Values estimated by a neural network for possibly hypothetical materials (not simulated directly)

ML-r2SCAN+rVV10 predicts that orthorhombic perovskite-type NaTaO3 (010) with a Cu (111) overlayer (remark: this method failed a lab check) has an ideal work of separation (W_sep) of 0.61 J/m².

ML-r2SCAN+rVV10 gives C (001) (diamond type) with a Zr (0001) overlayer (remark: this method failed a lab check) an ideal work of separation (W_sep) of 4.43 J/m².